Calculated results with some random noise added

Formula  Space group  System  Theory  Remark  Result
GeO2  P42/mnm  migration of interstitial P, rutile, charge +5  approximate HSE06  r2SCAN's barrier changed by +0.40 eV from the smaller supercell to the larger, so it may not be converged in the cell's size  kinetic barrier to long-range diffusion (along [0 0 1]) 1.45 eV
GaP  F-43m  interstitially diffusing Sb with charge -1, zinc-blende  approximate r2SCAN  -  activation energy for migration (in all three dimensions) 2.23 eV
α-Al2O3  -  first-neighbour pair formed by Mg occupying one Al site and the C_Al substitutional defect  approximate HSE06  -  pair binding energy at total charge +1 1.02 eV
Hf0.5Zr0.5O2 in hafnia's polar orthorhombic form, with Hf and Zr in alternate (001) planes  -  single Y atom replacing Zr and one Al atom in place of a host Hf atom on neighbouring sites  approximate HSE06  -  energy gain upon Al_Hf(-1) + Y_Zr(-1) → Al_Hf–Y_Zr(-2) 0.28 eV
4H-SiC  -  nearest-neighbour configuration of the O_C substitutional defect and O substituting for C  approximate HSE06  O_C–O_C(+4) may not be converged  stabilization energy of the pair in O_C(+2) + O_C(+2) → O_C–O_C(+4) -1.73 eV
ferroelectric orthorhombic HfO2  -  complex of Al at a Hf site and Ta in place of one Hf atom  approximate HSE06  -  fixed-charge binding energy for Al_Hf(-1) + Ta_Hf(0) → Al_Hf–Ta_Hf(-1) 0.35 eV